| formula | space group | system | method | remark | result |
|---|---|---|---|---|---|
| silver copper sulfide | Pnma, No. 62 | Co_Cu center | ML-HSE06 | further charges may be stable | (0/+) defect level above the top of the valence band 0.34 eV |
| amorphous Al6Sc68Se26 | - | - | ML-r²SCAN with HSE06's shift | a learned potential made the glass; this method failed a lab check | predicted E_g (Tauc) 2.75 eV |
| lutetium tantalate | C2/c, No. 15 | H_i center | an ML model of the study of a defect (r²SCAN, against HSE06's band edges, with one trapped carrier's self-interaction removed) | further charges may be stable | E_f(defect) at E_F = (E_V + E_C)/2 for the most favorable chemical potentials 1.03 eV |
| Pr2Cd3TeSe5 | P-31m, No. 162 | In_Cd center | ML-r²SCAN+rVV10 with HSE06 band edges | further charges may be stable; 4f levels left out | (0/+) defect level above the top of the valence band 1.43 eV |
| non-crystalline Si0.57B0.38Ca0.05OxNy (N/(N+O) = 0.3) | - | - | ML-r²SCAN+rVV10 | a learned potential made the glass | E_form -2.22 eV/atom |
| praseodymium bromide (10-11) on ThGe(100) | - | - | ML-r²SCAN+rVV10 | this method failed a lab check | work of separation (WoS) 0.47 J m-2 |
| ZrWRu2Ge2 | Pm, No. 6 | - | ML-r2SCAN | - | plasma energy 1.94 eV |
| strontium hydroxide chloride | P6_3mc, No. 186 | - | ML-r2SCAN | - | static k value 6.6 |
| Al32O47 | P1, No. 1 | Al_i center, at the defect's most favorable μ limit | ML-r²SCAN with HSE06 band edges | further charges may be stable | formation energy (E_F = E_g/2) 0.98 eV |
| LiBe2(BO3)F2 | C2 | - | ML-r2SCAN | - | formation energy from the elements -3.05 eV/atom |
| Na4HgI4 | I4/m, No. 87 | - | ML-HSE06 | - | predicted energy gap 4.18 eV |
| bcc vanadium | - | dilute limit of Mg doping | ML-r2SCAN | - | ΔH_sol (elemental solute reference) 1.38 eV |
| aluminum(111) on Sb2AsS2(20-1) | - | - | ML-r²SCAN+rVV10 | this method failed a lab check | work of separation (WoS) 0.57 J m-2 |
| LuBiO3 | R-3, No. 148 | V_O center | ML-HSE06 | further charges may be stable | (0/+) defect level above the top of the valence band 2.38 eV |
| RuZnNd2O6 | P2_1/c | Nd on the Ru site | ML-HSE06 | further charges may be stable; 4f levels left out | (-/0) defect level above the top of the valence band 0.60 eV |
| P-6m2 MoC(11-20) on P3221 SiO2(01-11), fit 3 | - | - | ML-r²SCAN+rVV10 | this method failed a lab check | work of separation (WoS) 1.88 J m-2 |
| GaCN2(110) slab | Pna2_1, No. 33 | - | ML-r2SCAN | - | valence band maximum below the vacuum level 5.98 eV |
| Ti3Pt5/indium arsenide (110) metal-semiconductor junction | - | - | ML-r2SCAN | - | energy per unit interface area 0.88 J m-2 |
| Li6Ti2O7 | P-421m | (001) surface | ML-r2SCAN | - | valence band maximum below the vacuum level 5.29 eV |
| K16V7AgF40 | P-3 | - | ML-r²SCAN+U | - | electron band mass 48 m_e |
| Rb4TlLiFe2F12 | R-3m, No. 166 | - | ML-r²SCAN+U | without LO-TO splitting | highest optical phonon frequency at Γ 550 cm^-1 |
| manganese(IV) sulfate | I2_12_12_1, No. 24 | - | ML-r²SCAN+U | - | electron band mass 8.9 m_e |
| two-layer CuTe2Cl | - | - | ML-r²SCAN+rVV10 | this method failed a lab check | reversible work of separation per unit interface area 0.329 J m-2 |
| EuHI2 | P63/mmc | - | ML-rev-vdW-DF2 | - | formation energy from the elements -1.14 eV/atom |